Estimates for ideal, clean interfaces

1. Bi2GeTe4(0001)/KCuO2(010) junction: surrogate r²SCAN+rVV10 work per unit area to separate the interface into two free surfaces 0.1 J/m²
2. P63mc ZnO(10-10) on Pna21 ZnSiN2(010): surrogate r²SCAN+rVV10 work per unit area to separate the interface into two free surfaces 2 J/m²
3. LaBi(100)/WB2(0001) junction: surrogate r²SCAN+rVV10 work per unit area to separate the interface into two free surfaces 2.3 J/m²
4. Mg(0001)/YZn(111) junction: surrogate r²SCAN+rVV10 work per unit area to separate the interface into two free surfaces 1.8 J/m²
5. LiPd(10-10)/ilmenite-type CaSnO3(10-14) junction: surrogate r²SCAN+rVV10 (remark: this method failed a lab check: work of separation) work per unit area to separate the interface into two free surfaces 1.6 J/m²
6. Ta3B2(100)/PmPo(100) junction: surrogate r²SCAN+rVV10 work per unit area to separate the interface into two free surfaces 2.4 J/m²
7. FeRh(100)/Sn(110) junction: surrogate r²SCAN+rVV10 work per unit area to separate the interface into two free surfaces 2.8 J/m²
8. TaNi3(100)/ZrNi3(0001) junction: surrogate r²SCAN+rVV10 work per unit area to separate the interface into two free surfaces 5 J/m²